BL AcOI
functional: ML-r2SCAN+rVV10
remark: this method failed a lab check
separation energy per unit area: 0.27 J m⁻²